Compound & Symmetry & Method & Result \\
\hline
Ba$_5$Zr$_4$TiO$_{15}$ & Cm & ML-GW (G₀W₀@r2SCAN) & predicted band gap E$_g$ 4.77 eV \\
Ca$_6$TiO$_8$ (10$\bar{1}$) surface & C2/m & ML-r²SCAN & γ$_{surf}$ 0.73 J/m2 \\